Output of a DFT surrogate:

Formula, Space group, System, Functional, Surface energy per unit area [J/m2]
Li-Ca-Bi compound Li2CaBi2, P-3m1, (0001)-oriented surface, ML-r²SCAN, 0.33
Fe-Zn compound Fe6Zn5, C2/m, (111)-oriented surface, ML-r²SCAN, 1.81
Al-Fe-Cu compound AlFeCu6, P4/mmm, (113)-oriented surface, ML-r²SCAN, 1.73
BaHfSi3O9, P-6c2, (11-20)-oriented surface, ML-r²SCAN, 1.54